Surrogate-model predictions

Crystal & Functional & Remark & Work of separation [J/m²] \\
\hline
Ni(111) on NaF(001) (rock salt type) & surrogate r2SCAN+rVV10 & this method failed a lab check: a work of adhesion's change between two substrates & 0.42 \\
orthorhombic Nb2C(100) deposited on rhombohedral Zr3O(10-11) & surrogate r2SCAN+rVV10 & - & 4.63 \\
Pnma GdGaO3(001) on F-43m YNiSb(110) & surrogate r2SCAN+rVV10 & - & 1.38 \\
P213 PdGa(110) on P3121 GeO2(10-11) & surrogate r2SCAN+rVV10 & this method failed a lab check: work of separation & 1.75 \\